Surrogate-model predictions

Task: estimate the ML-estimated HSE06 result for Be substituting for Hf with a single Mn interstitial as its nearest neighbour in monoclinic HfO2 [P21/c] (remark: shallow levels aren't counted).
Answer: thermodynamic +2/+1 level above the valence band 2.05 eV